Surrogate-model predictions

Calculations on a single Co interstitial as a nearest neighbour of Y occupying one Ge site in quartz-type GeO2 with ML-estimated HSE06 (remark: shallow levels aren't counted) yield a distance of the +1/0 level below the conduction band of 2.36 eV. With surrogate HSE06, we obtain for a K interstitial beside Al substituting for C in 4H-SiC (remark: shallow levels aren't counted) an energy of the +1/0 transition below the conduction band bottom of 2.15 eV. Calculations on Ge in place of one Y atom next to Ti substituting for Y in cubic Y2O3 in Ia-3 with surrogate HSE06 (remark: shallow levels aren't counted) yield a 0/-1 level below the conduction band minimum of 1.62 eV.